Machine-learning estimates, not calculations

Calculations on the Mo_Al–Cu_i center in alpha-Al2O3 with surrogate hybrid DFT (HSE06) (remark: shallow levels aren't counted) yield an E(3+/4+) - E_VBM of 1.87 eV.

With ML-estimated hybrid DFT (HSE06), we obtain for the C_Ga–Hf_Ga center in GaN (remark: shallow levels aren't counted) an E(+/2+) - E_VBM of 2.68 eV.

Calculations on the Ga_Si–N_Si center in zinc-blende Si0.5Ge0.5 (an ordered alloy) with ML-estimated hybrid DFT (HSE06) (remark: shallow levels aren't counted) yield an E(2−/−) - E_VBM of 1.01 eV.

Calculations on the N_O–O_Si center in α-quartz O2Si with surrogate hybrid DFT (HSE06) (remark: shallow levels aren't counted) yield an E(3−/−) - E_VBM of 6.7 eV.

With estimated hybrid DFT (HSE06), we obtain for the Mo_B–Be_i center in c-BN (remark: shallow levels aren't counted) an E(+/2+) - E_VBM of 2.54 eV.

Calculations on the P_Hf–V_O center in HfO2 (space group #29) with ML-estimated hybrid DFT (HSE06) (remark: shallow levels aren't counted) yield an E(3−/−) - E_VBM of 4.99 eV.

Calculations on the B_Ti–C_Ti center in anatase O2Ti (space group #141) with ML-estimated hybrid DFT (HSE06) (remark: shallow levels aren't counted) yield an E(−/0) - E_VBM of 1.06 eV.

With estimated hybrid DFT (HSE06), we obtain for the Te_C–C_i center in C (space group #227) (remark: shallow levels aren't counted) an E(0/+) - E_VBM of 1.96 eV.

With ML-estimated hybrid DFT (HSE06), we obtain for the Te_O–V_O center in cubic O3Y2 (remark: shallow levels aren't counted) an E(−/0) - E_VBM of 5.25 eV.

Calculations on a vacancy of Si next to interstitial Fe in beta-Si3N4 (space group P63/m) with surrogate hybrid DFT (HSE06) (remark: shallow levels aren't counted) yield an E(0/2+) - E_VBM of 0.68 eV.

With estimated hybrid DFT (HSE06), we obtain for the Ge_La–Na_La center in hexagonal La2O3 (space group #164) (remark: shallow levels aren't counted) an E(3−/−) - E_VBM of 3.61 eV.

Calculations on the P_Ga–Re_Ga center in beta-Ga2O3 (space group #12) with ML-estimated hybrid DFT (HSE06) (remark: shallow levels aren't counted) yield an E(2+/3+) - E_VBM of 2.9 eV.

With surrogate hybrid DFT (HSE06), we obtain for the Mg_Si–N_i center in 4H-CSi (space group #186) (remark: shallow levels aren't counted) an E(−/0) - E_VBM of 1.27 eV.

Calculations on the Ag_Si–Sr_Si center in sinoite (N2OSi2) with surrogate hybrid DFT (HSE06) (remark: shallow levels aren't counted) yield an E(4−/3−) - E_VBM of 3.55 eV.

With ML-hybrid DFT (HSE06), we obtain for In on Zn's site next to Si on O's site in wurtzite ZnO (space group P63mc) (remark: shallow levels aren't counted) an E(3+/5+) - E_VBM of 0.13 eV.

Calculations on a Sc dopant on an Al site neighboring vanadium in an interstitial position in AlN with ML-estimated hybrid DFT (HSE06) (remark: shallow levels aren't counted) yield an E(−/0) - E_VBM of 5.18 eV.

With ML-hybrid DFT (HSE06), we obtain for the Ga_Zr–La_Hf center in ordered Hf0.5Zr0.5O2 (space group #7) (an ordered alloy) (remark: shallow levels aren't counted) an E(+/2+) - E_VBM of 0.46 eV.

With estimated hybrid DFT (HSE06), we obtain for the Hf_Zn–Co_i center in SeZn (remark: shallow levels aren't counted) an E(+/2+) - E_VBM of 1.61 eV.

With ML-predicted hybrid DFT (HSE06), we obtain for the Cr_Si–Na_i center in Si (remark: shallow levels aren't counted) an E(+/2+) - E_VBM of 0.06 eV.

Calculations on the Al_Sc–V_O center in C-type O3Sc2 with ML-estimated hybrid DFT (HSE06) (remark: shallow levels aren't counted) yield an E(+/2+) - E_VBM of 3.82 eV.

With ML-predicted hybrid DFT (HSE06), we obtain for the Cl_i–Li_i center in Ge (remark: shallow levels aren't counted) an E(+/2+) - E_VBM of 0.37 eV.

Calculations on Ga on In's site next to interstitial Mn in bixbyite In2O3 (space group Ia-3) with surrogate hybrid DFT (HSE06) (remark: shallow levels aren't counted) yield an E(3+/4+) - E_VBM of 0.65 eV.

With ML-hybrid DFT (HSE06), we obtain for the Mg_Zr–O_i center in zircon (O4SiZr) (remark: shallow levels aren't counted) an E(0/+) - E_VBM of 0.51 eV.

Calculations on La on Zn's site next to Mn on Ga's site in InGaZnO4 (space group P2/m) (an ordered alloy) with estimated hybrid DFT (HSE06) (remark: shallow levels aren't counted) yield an E(+/2+) - E_VBM of 0.82 eV.